ML-r2SCAN+rVV10 with HSE06 band edges gives Tl(0001) on YOF(0001) (rhombohedral oxyfluoride structure) an E_c − E_F at the interface of 2.44 eV.